These notes report only estimates from a machine-learned model of what the named methods would give, not calculations or measurements. Some random noise has been added.

Note on the RhGe/Ge(100) heterointerface hosting a single Co interstitial (remark: an idealized interface): segregation energy per dopant atom with ML-estimated r2SCAN meta-GGA is about -2.3 eV.
Evaluating the dopant segregation energy (best interface site relative to the semiconductor interior, negative if the interface is preferred) for an interstitial W atom at the interface of a-Hf0.7Al0.3O1.59N0.18 on SiGe(100) (remark: an idealized interface; a learned potential made the glass) with ML-estimated r2SCAN meta-GGA gives 0.3 eV.
[ML-estimated r2SCAN meta-GGA] The segregation energy (negative when the best interface site is more stable than a site inside the semiconductor) for Mg substituting for Si at the interface that SiGe(110) forms with SrSi (remark: an idealized interface) is -2.5 eV.
For reference, the ML-estimated r2SCAN meta-GGA minimum segregation energy (interface minus semiconductor interior, at the most favourable site) for N at a site normally held by Ge where TaPd3 meets Ge(111) (remark: an idealized interface) is -1.3 eV.
Applied to substitutional Bi at the buried interface of VGe2-covered SiGe(100) (remark: an idealized interface), ML-estimated r2SCAN meta-GGA gives the best-site segregation energy as about -1.36 eV.
As for an interface between Y2C (relaxed from COD 1531888) and Si(100) containing substitutional Bi on the Si site (remark: an idealized interface), the segregation energy (energy change on moving the dopant from inside the semiconductor to its most stable interface site) with ML-estimated r2SCAN meta-GGA comes out at -0.9 eV.
The ML-estimated r2SCAN meta-GGA functional places the dopant segregation energy for an interstitial Sc atom at the interface of Si(111) with an overlayer of Ti2In5 (remark: an idealized interface) at -1.79 eV.
Based on ML-estimated r2SCAN meta-GGA, the segregation energy per atom (most stable interface position minus a position inside the semiconductor) for the Na_i defect at the interface of a-HfO2 on Si(100) (remark: an idealized interface; a learned potential made the glass) is estimated at -3.4 eV.
